Estimates from a network trained on simulations for real and hypothetical materials (not calculations)

Q: What does ML-r2SCAN+U give for FeCr3(BiO4)6 (space group P1)?
A: The 33 component of the elastic stiffness tensor in Voigt notation is 85 GPa.